Predictions of a model fitted to DFT for materials that may not exist:

At the ML-r2SCAN level, ScMnRhPt [F-43m] shows a Fermi-level spin polarization magnitude of 29.3 %.
At the ML-r2SCAN level, MnNaAl2 [P-4m2] shows a Fermi-level spin polarization magnitude of 3.5 %.